Compound & Symmetry & System & Method & Remark & Result \\
\hline
junction between CdSe0.5625S0.4375 and MgS, pseudomorphic on GaSb(110) & - & - & ML-HSE06+SOC & this method failed a lab check & barrier height for holes going from CdS0.4375Se0.5625 to MgS 0.9 eV \\
K(110)/Pb-ended PbTiO3(100) interface & - & - & ML-r2SCAN+rVV10 & this method failed a lab check & interfacial work of separation 0.5 J/m² \\
Pb3Ni electrode on a-ZrO2 & - & - & ML-DFT (r2SCAN) & a learned potential made the glass; this method failed a lab check & effective workfunction Φ_eff 4.2 eV \\
largely disordered LaSr electrode on a-SiO2 & - & - & ML-DFT (r2SCAN) & a learned potential made the glass; this method failed a lab check & effective workfunction Φ_eff 2.9 eV \\
LaAsO4 & P21/c & - & ML-DFT (r2SCAN) & - & average lattice thermal conductivity κ_L at 300 K without isotope scattering (Boltzmann transport equation, r2SCAN) 2.8 W/(m·K) \\
Tb2Rh2Ge & C2/c & (130) surface & ML-DFT (r2SCAN) & - & work function 3.6 eV \\
MgCu3Zn3 & P63/m & - & ML-DFT (r2SCAN) & - & bulk modulus B_0 109 GPa \\
Hg2CaZnS4 (310) & I-42m & - & ML-r2SCAN+rVV10 & - & surface energy per unit area 0.5 J/m² \\
Al2Te2S & P2_1/c & S monovacancy & ML-hybrid DFT (HSE06) & further charges may be stable & (0/-1) charge transition level above the VBM 2.3 eV \\
BaPtCu (21-31) & P-6m2 & - & ML-DFT (r2SCAN) & - & work function 2.8 eV \\
AcCo8Bi7Se24 & I-42d & at 300 K & ML-r2SCAN+rVV10 & - & isotopically pure lattice thermal conductivity 1.0 W/(m·K) \\
largely disordered CdSc electrode on a-Al2O3, with 7 interfacial O atoms per nm² & - & - & ML-DFT (r2SCAN) & a learned potential made the glass; this method failed a lab check & effective workfunction Φ_eff 3.5 eV \\
Pd3Sn contact to AlGaN2(0001) & - & - & ML-DFT (r2SCAN) & - & energy per unit interface area 1.5 J/m² \\
CaBi2 contact to Si(111) & - & - & ML-r2SCAN with HSE06 band edges & this method failed a lab check & n-type barrier height 0.6 eV \\
Nb5Se4(100) [I4/m] grown on Na3P(0001) [P6_3/mmc], lattice match 3 & - & - & ML-r2SCAN+rVV10 & this method failed a lab check & interfacial work of separation 0.4 J/m² \\
ScZn4Cd6AgSe12 & I-4m2 & Se-on-Cd antisite defect & ML-hybrid DFT (HSE06) & further charges may be stable & (+1/0) charge transition level above the VBM 0.3 eV \\